crystal & symmetry & method & ΔE$_f$ [eV atom⁻¹] \\
\hline
Mn$_2$Au$_6$Sn & P4$_2$/mnm, no. 136 & ML-DFT (r2SCAN) & -0.16 \\